Estimated by a model fitted to DFT

Q: What does surrogate r²SCAN+rVV10 give for tetragonal NbIr(101) on trigonal PbSb2O6(10-11) (remark: this method failed a lab check: work of separation)?
A: The work of separation W_sep is 2.83 J/m2.

Task: estimate the surrogate r²SCAN+rVV10 result for cubic Pd(111) on tetragonal Ta2Si(101).
Answer: work of separation W_sep 4.81 J/m2

Q: What does surrogate r²SCAN+rVV10 give for hexagonal Cr2AlC(10-10) on tetragonal Ba2ZnN2(110) (remark: this method failed a lab check: work of separation)?
A: The work of separation W_sep is 1.55 J/m2.

Q: What does surrogate r²SCAN+rVV10 give for cubic Na(100) on cubic Ge(110) (remark: this method failed a lab check: work of separation)?
A: The work of separation W_sep is 1.48 J/m2.

Task: estimate the surrogate r²SCAN+rVV10 result for I4/mcm Hf2Si(001) on P42/mnm IrO2(100).
Answer: work of separation W_sep 5.93 J/m2

Q: What does surrogate r²SCAN+rVV10 give for tetragonal NbGa3(001) on orthorhombic NiSb2(010)?
A: The work of separation W_sep is 1.83 J/m2.

Q: What does surrogate r²SCAN+rVV10 give for rhombohedral KLuS2(10-14) on cubic Rb2S(110)?
A: The work of separation W_sep is 0.4 J/m2.

Q: What does surrogate r²SCAN+rVV10 give for hexagonal WS2(0001) on orthorhombic NdScO3(100)?
A: The work of separation W_sep is 0.49 J/m2.

Task: estimate the surrogate r²SCAN+rVV10 result for P4/nmm CaHBr(001) on P-4m2 AlGaAs2(112) [zincblende (110)].
Answer: work of separation W_sep 0.18 J/m2

Q: What does surrogate r²SCAN+rVV10 give for thortveitite-type Y2Si2O7(111) covered by Cu(111) (remark: this method failed a lab check: a work of adhesion's change between two substrates)?
A: The work of separation W_sep is 0.79 J/m2.

Task: estimate the surrogate r²SCAN+rVV10 result for rhombohedral CdCl2(0001) on rhombohedral InF3(01-12).
Answer: work of separation W_sep 0.26 J/m2

Q: What does surrogate r²SCAN+rVV10 give for tetragonal MgF2(100) on cubic PbTe(100)?
A: The work of separation W_sep is 0.37 J/m2.